Provenance: each value below was estimated by a machine-learned model emulating the named method, and none was calculated or measured. Some random noise has been added.

The value we adopt for the ML-HSE06 pair binding energy (neutral charge states, negative if unbound) of the Fe interstitial and Pt occupying one Cd site in adjacent positions in the CdTe (F-43m) lattice is about 1.2 eV.
Question: For an extra Cl atom between lattice sites where Sc3Si5 meets Ge(001) (remark: an idealized interface), what is the minimum segregation energy (interface minus semiconductor interior, at the most favourable site) in ML-r2SCAN? Answer: -4.1 eV.
Property: trapping energy (energy released when the neutral cluster binds one more neutral interstitial); system: the Cr_i defect added to the vacancy-dopant cluster B4V in Si (Fd-3m); ML-HSE06 value: 2.4 eV.
Going by ML-r2SCAN, the segregation energy (best interface site versus semiconductor bulk, negative values favour pile-up) for substitutional Se at the plane of contact between BaSi and Ge(111) (remark: an idealized interface) should be -4.32 eV.
Estimated bulk-to-interface transfer energy (dopant energy at the best interface site minus that in the semiconductor) for Al substituting for Si at the interface between PtGa2 (fluorite type) and Si(111) (remark: an idealized interface) (ML-r2SCAN): -2.01 eV.
In the case of fluorite-type CaF2(111) coated with Co(0001), with Cl at 6.6 atoms per nm² at the boundary (remark: not checked against measurements), the relaxed adhesion energy (work per area to split the interface, minimized over which surface keeps the impurity) from ML-r2SCAN is about 0.02 J/m2.
Density functional theory with ML-r2SCAN puts the relaxed work of separation for Sb(0001) deposited over an amount of C equivalent to 2.00 ML on C-ended ζ-Fe2N-type W2C(110) (remark: not checked against measurements) at 0.3 J/m².
ML-r2SCAN predicts the interfacial work of separation (both surfaces relaxed, impurity retained by the one that binds it more strongly) for Ba(110) on CuAl2-type Ta2Si(112) with 9.5 atoms/nm² of S trapped beneath the film (remark: not checked against measurements) to be 1.1 J/m2.
With the ML-r2SCAN functional, the interfacial dopant segregation energy for the F_i defect at the amorphous Al0.9Mg0.1O1.45/SiGe(001) interface (remark: an idealized interface; a learned potential made the glass) works out to about -0.9 eV.
Using ML-r2SCAN, we find that the relaxed work of separation (impurity left on the energetically preferred surface) for baddeleyite-type HfO2(111) covered first with 9.2 atoms of C per square nanometre and then with Ir(111) (remark: not checked against measurements) is 0.55 J/m².
In the ML-r2SCAN description of a single Ta interstitial at the buried interface of Re (hcp)-covered SiGe(001) (remark: an idealized interface), the interface segregation energy is about -2.9 eV.
In this work, the dopant segregation energy (positive if the dopant prefers the semiconductor interior to every interface site) for S occupying one Si site at the plane of contact between Cr3Ge and SiGe(001) (remark: an idealized interface) at the ML-r2SCAN level is -2.55 eV.
